Predictions of a model fitted to DFT for known or invented materials.

Crystal, Space group, Theory, ρλ along the worst axis [×10⁻¹⁶ Ω m²]
Mg3Zr2Nb5Al4Zn, "P1, No. 1", ML-r²SCAN, 38.4
Ta2CuRhF7, "C2/m, No. 12", ML-r²SCAN, 416
Ca2Ag4OZn3, "P-4m2, No. 115", ML-r²SCAN, 29.1
Ag2Mg4YIn3, "P-4m2, No. 115", ML-r²SCAN, 27.7
ThCo2Al10, Cmcm, ML-r²SCAN, 29.5
PtTa4Se8, "P6_3/mmc, No. 194", ML-r²SCAN, 48.2
Zr3Ni4Ru4, Immm, ML-r²SCAN, 18.6
Zr4ZnAlN2, "P-6m2, No. 187", ML-r²SCAN, 40.4
Sc6CN5, "C2/m, No. 12", ML-r²SCAN, 26.6
La3Pt2Si4, C2/m, ML-r²SCAN, 45.1
Sc7Pt5In6Ge3, "P-6, No. 174", ML-r²SCAN, 161
Ta2Fe3Ir, "P6_3/mmc, No. 194", ML-r²SCAN, 22.3
Cu2TeF, "R-3m, No. 166", ML-r²SCAN, 49.3
Co12Ge2Pt3Se4S3, "P2/m, No. 10", ML-r²SCAN, 110
TiCuGa, Pnma, ML-r²SCAN, 26.2
Fe2AgGa, "I4/mmm, No. 139", ML-r²SCAN, 13.3
Ca4TaAu, "C2/c, No. 15", ML-r²SCAN, 60
Ta12Zn15In2Ag2Ir15, "P4_2/m, No. 84", ML-r²SCAN, 62
Pd5Ge3, "C2/c, No. 15", ML-r²SCAN, 24.0
Y6Zr3Cd2Ni9Au4, "Cmmm, No. 65", ML-r²SCAN, 31.5
LaMnCoSi2, "Pmma, No. 51", ML-r²SCAN, 43.4
NbCoRhPt, "Pmmm, No. 47", ML-r²SCAN, 25.7
Au5Ag, "P4/mmm, No. 123", ML-r²SCAN, 10.1
Al2Zn3Ga4Au24, P-6, ML-r²SCAN, 17.0
Nb3Fe7RhAl, P21212, ML-r²SCAN, 27.8
Hf3Zr4Ge5As4, P4mm, ML-r²SCAN, 77
Sc3PdCu3Si2, "P-62m, No. 189", ML-r²SCAN, 23.2
SrNiGe2, "R-3m, No. 166", ML-r²SCAN, 27.3
Sc7TiIr2Ru6, R-3m, ML-r²SCAN, 12.1
Ca2Zr3Sc3Al13In, R3m, ML-r²SCAN, 37.5
Hf3Zr3Bi6Rh2, "P-31m, No. 162", ML-r²SCAN+rVV10, 39.0
Hf3Cr8BW4, "P4/mmm, No. 123", ML-r²SCAN, 42.4